In place of calculations or measurements, all entries below give a machine-learned model's estimate of what the named method would yield. Some random noise has been added.

Next is CrB-type NbB(010) coated with Pb(111), with 1.4e15 C atoms per square centimetre at the boundary (remark: this method has passed no lab check, and failed one on pairs that react), where estimated r2SCAN+rVV10 puts the work of separation after relaxation at 0.58 J/m2.
Going by estimated r2SCAN+rVV10, the relaxed work of separation (cost per unit area of detaching the film, with the impurity on the more favourable face) for NiAl(110) deposited over Al at a dose of 4.8e14 cm^-2 on Ti2N(110) (anti-rutile structure) (remark: this method has passed no lab check, and failed one on pairs that react) should be about 2.9 J/m2.
Going by estimated r2SCAN, the work of separation (relaxed separated slabs minus the joined interface, per unit area, with the impurity on its preferred side) for an overlayer of Ga(010) on CaTiO3(001) (orthorhombic perovskite structure) with P at a dose of 9.7e14 cm^-2 at the buried interface (remark: not checked against measurements) should be 0.2 J/m².
For NiAl(110) bonded to B-ended aluminium diboride-type ZrB2(0001) with S at 0.38 monolayer coverage in between (remark: not checked against measurements), the work of separation (relaxed, with the impurity staying on whichever surface gives the lower energy) expected from estimated r2SCAN is 0.6 J/m².
For the relaxed work of separation (cost per unit area of detaching the film, with the impurity on the more favourable face) of an interface holding 0.87 ML of H between Ir(001) and Li2CO3(001) (zabuyelite structure) (remark: not checked against measurements), estimated r2SCAN yields 0.01 J/m².
Q: What is the estimated r2SCAN+rVV10 work of adhesion (energy per area to part the interface into relaxed surfaces, leaving the impurity where the energy is lower) for a layer of Pt3Sn(111) on a substrate of MgF2(101) (rutile structure) with S at a dose of 1.4e15 cm^-2 sandwiched between them (remark: this method failed a lab check: a work of adhesion's change between two substrates)? A: 0.38 J/m².
With the estimated r2SCAN+rVV10 functional, the interfacial work of separation for Al-ended Ti2AlC(0001) (211 MAX structure) coated with NiAl(110), with 4.5e14 N atoms per square centimetre at the boundary (remark: this method has passed no lab check, and failed one on pairs that react) works out to about 1.8 J/m².
